# Approximate values from a learned model for known or invented materials

AuInSe2 (Cc) by ML-r2SCAN+rVV10 -> electron effective mass 0.35 m_e
cubic Ir1 Sn2 (Fm-3m) by ML-DFT (r2SCAN) (remark: without LO-TO splitting) -> highest zone-center phonon 152 cm-1
zinc-blende manganese monoxide, (100) slab by ML-r2SCAN+U -> ionization potential 4.27 eV
rhombohedral Cu3 O8 V2 (R3) by ML-DFT (r2SCAN) -> formation energy -1.65 eV/atom
Mo2SiO4 (Pnma), Si and Mo on each other's sites, charge: 0 by ML-r2SCAN+U -> energy to exchange two nearby atoms 4.29 eV
Pm-3m YMg(111) contact to R-3m NaInSe2(01-12), fit 3 by ML-r2SCAN+rVV10 with HSE06 band edges (remark: this method failed a lab check) -> electron barrier -0.10 eV
In0.1875Al0.8125As0.3125P0.6875/Al0.125Ga0.875P on AlAs0.875Sb0.125(001) by ML-HSE06 + SOC (remark: this method failed a lab check) -> hole barrier from the first layer into the second -0.38 eV
tetragonal Ag2 Si3 Sr1 (P4), (110) slab by ML-DFT (r2SCAN) -> surface energy 0.82 J/m2
rhombohedral B6 Ga1 O18 Sc1 Sr6 (R-3) by ML-DFT (r2SCAN) -> shear modulus 54 GPa
KTa0.5Nb0.5O3/lead titanate heterojunction on a (001) Ba0.5Pb0.5TiO3 substrate by an ML model of a dielectric-dependent hybrid + SOC (remark: this method failed a lab check) -> electron barrier from the first layer into the second 0.22 eV
Rh2Si–AlGaN2(000-1) interface by ML-DFT (r2SCAN) -> interface energy 2.15 J/m²
amorphous Sn35Si14Se36S15 by ML-r2SCAN+D3 (remark: a learned potential made the glass) -> formation energy -0.29 eV/atom
film of Im-3m tantalum(111) on P2_1/m zirconium trisulfide (001) by ML-r2SCAN+rVV10 (remark: this method failed a lab check) -> work of separation 3.71 J/m²
BaLaCuSe3 (R-3m), at 300 K by ML-DFT (r2SCAN) -> isotopically pure lattice thermal conductivity 1.77 W/(m K)
hexagonal Dy1 La1 O2 Te1 (P6_3/mmc) by ML-DFT (r2SCAN) -> electronic permittivity by r2SCAN 6.14
K2(AsO2)(AsO3) (P-1) by ML-hybrid DFT (HSE06) -> predicted band gap 5.24 eV
film of Fm-3m vanadium dihydride (110) on C2/m gallium oxide (100) by ML-r2SCAN+rVV10 (remark: this method failed a lab check) -> work of separation 1.34 J/m²
amorphous gallium-silicon-selenium (33 at.% Ga, 14 at.% Si and 53 at.% Se) by an ML model of a learned potential -> density 4.19 g/cm³
GaAs0.375Sb0.625/Hg0.25Cd0.75S heterojunction on a (110) InP substrate by ML-HSE06 + SOC (remark: this method failed a lab check) -> electron barrier from the first layer into the second -0.72 eV
β-gallia-type gallium oxide (010) covered by rhodium(001) by ML-r2SCAN+rVV10 with HSE06 band edges -> electron barrier 1.32 eV
monoclinic Cr1 Ni1 Pd4 (C2/m) by ML-DFT (r2SCAN) -> formation energy -0.06 eV/atom
crystalline TaZr on an amorphous hafnium oxide substrate by ML-DFT (r2SCAN) (remark: a learned potential made the glass) -> unrelaxed work of separation 3.59 J/m²
Fm-3m PbS(100) on Fd-3m Ge(100), fit 4 by ML-r2SCAN+rVV10 with HSE06 band edges -> valence offset (film less substrate) -0.49 eV
orthorhombic Ca4 Tl3 (Cmcm), (010) slab by ML-RPBE -> work function 2.97 eV